# ML estimates for known or invented materials

Ga2AsP(001) covered by MgIr2 by ML-DFT-r2SCAN => areal energy density of the interface 0.56 J m-2
CdS(10-10) covered by NbIr3 by ML-DFT-r2SCAN => areal energy density of the interface 1.46 J m-2
CdS(0001) covered by IrO2 by ML-DFT-r2SCAN => areal energy density of the interface 0.09 J m-2
Ga2AsSb(110) covered by Er3Si5 by ML-DFT-r2SCAN => areal energy density of the interface 0.05 J m-2
AlN(0001) covered by NiAl by ML-DFT-r2SCAN => areal energy density of the interface 2.28 J m-2
6H-SiC(000-1) covered by NbN by ML-DFT-r2SCAN => areal energy density of the interface -0.10 J m-2
InP(001) covered by GdB6 by ML-DFT-r2SCAN => areal energy density of the interface 0.44 J m-2
InGaP2(110) covered by Mo3Ge by ML-DFT-r2SCAN => areal energy density of the interface 1.18 J m-2
VGe2 on β-Ga2O3(100) by ML-DFT-r2SCAN => areal energy density of the interface 1.47 J m-2
O-terminated diamond(001) covered by ZrRuSi by ML-DFT-r2SCAN => areal energy density of the interface -4.57 J m-2
3C-SiC(001) covered by PdCoO2 by ML-DFT-r2SCAN => areal energy density of the interface -2.79 J m-2
6H-SiC(0001) covered by WB by ML-DFT-r2SCAN => areal energy density of the interface 2.39 J m-2
diamond(111) covered by ScPd by ML-DFT-r2SCAN => areal energy density of the interface 2.53 J m-2
CaPb3 on InGaP2(001) by ML-DFT-r2SCAN => areal energy density of the interface -0.06 J m-2
Mo3Os on GaN(0001) by ML-DFT-r2SCAN => areal energy density of the interface 1.92 J m-2
Si(001) covered by Re by ML-DFT-r2SCAN => areal energy density of the interface 1.08 J m-2